## ZnO–MgZnO (6.25% Mg) heterointerface (substrate: Al0.0625Ga0.9375N(10−10))
ML-HSE06+SOC results
remark: this method failed a lab check
electron barrier from the first layer into the second: 0.08 eV

## AlGaN (12.5% Al)–In0.125Al0.5Ga0.375N heterointerface (substrate: Cd0.125Zn0.875O(0001))
ML-HSE06+SOC results
remark: this method failed a lab check
electron barrier from the first layer into the second: 0.12 eV

## HgZnSe (25% Hg)–AlAsP (43.75% P) heterointerface (substrate: GaAs(001))
ML-HSE06+SOC results
remark: this method failed a lab check
electron barrier from the first layer into the second: 0.46 eV

## InAsP (75% P)–MgSeTe (18.75% Te) heterointerface (substrate: GaSb(001))
ML-HSE06+SOC results
remark: this method failed a lab check
electron barrier from the first layer into the second: 1.07 eV

## In0.0625Al0.625Ga0.3125As–ZnMgS (18.75% Zn) heterointerface (substrate: MgS(001))
ML-HSE06+SOC results
remark: this method failed a lab check
electron barrier from the first layer into the second: 0.03 eV

## In0.375Ga0.625As0.8125Sb0.1875–AlAsSb (18.75% Sb) heterointerface (substrate: GaAs0.625Sb0.375(110))
ML-HSE06+SOC results
remark: this method failed a lab check
electron barrier from the first layer into the second: 0.60 eV

## Al0.625Ga0.375As0.75Sb0.25–InAlP (37.5% In) heterointerface (substrate: In0.75Al0.25As(001))
ML-HSE06+SOC results
remark: this method failed a lab check
electron barrier from the first layer into the second: -0.27 eV

## InGaAs (75% In)–In0.8125Al0.1875As0.6875P0.3125 heterointerface (substrate: InP(001))
ML-HSE06+SOC results
remark: this method failed a lab check
electron barrier from the first layer into the second: 0.36 eV

## InGaAs (75% In)–SiGe (25% Ge) heterointerface (substrate: GaSb(001))
ML-HSE06+SOC results
remark: this method failed a lab check
electron barrier from the first layer into the second: 0.01 eV

## AlGaAs (56.25% Al)–Al0.625Ga0.375As0.75Sb0.25 heterointerface (substrate: Zn0.75Cd0.25Se(001))
ML-HSE06+SOC results
remark: this method failed a lab check
electron barrier from the first layer into the second: 0.07 eV

## Al0.0625Ga0.9375As0.5P0.5–AlGaAs (18.75% Al) heterointerface (substrate: AlAs(110))
ML-HSE06+SOC results
remark: this method failed a lab check
electron barrier from the first layer into the second: -0.07 eV

## In0.5625Ga0.4375As0.875P0.125–Zn0.875Cd0.125S0.3125Se0.6875 heterointerface (substrate: GaAs(110))
ML-HSE06+SOC results
remark: this method failed a lab check
electron barrier from the first layer into the second: 0.26 eV